Estimates, from a fitted model

Columns: ML-estimated C11 [gigapascals]; ML-estimated melting point T_m [kelvins]; ML-estimated highest phonon frequency [cm^-1]
NaCe2Br6Cl: 44.1, 930, 218
CMnV: 356, 2100, 690
Lu(HS)3: 56, 780, 2346
NbPd4: 279, 1700, 207
praseodymium dititanate (Pr2Ti2O7): 300, 2000, 773
TaRh8: 422, 2200, 246
Tl4Pb0.9Mg0.1Se3: 56, 910, 158
CoMn5: 177, 1400, 307
Pr2Ge2O7: 197, 1700, 838
TaVMo9W: 431, 2600, 297
Mo3Sn7: 174, 1400, 238
GdHO2 (space group R-3m): 176, 1600, 2189
AgPdHf: 189, 1700, 185
Zn0.148Cu0.592Fe0.18Mg0.08Al2O4 (space group #227): 301, 1900, 820
Ag0.86Au0.14: 137, 1200, 168
Ba3CeB3Se9: 51, 1300, 781